Values estimated by a neural network for materials that may not exist (not calculations):

Compound & Space group & Method & Remark & Highest optical phonon frequency at Γ [cm^-1] \\
\hline
Al2Zn6GaAg3Te12 & Cm & ML-r²SCANh & without LO-TO splitting & 316 \\
U6Ta3Co3P2N & Pmm2, no. 25 & ML-r²SCAN & without LO-TO splitting & 454 \\
Cs2Rb2SiGeF12 & P-3m1, no. 164 & ML-r²SCAN & without LO-TO splitting & 738 \\
CsU2O6 & Cc, no. 9 & ML-r²SCAN+U & without LO-TO splitting & 787 \\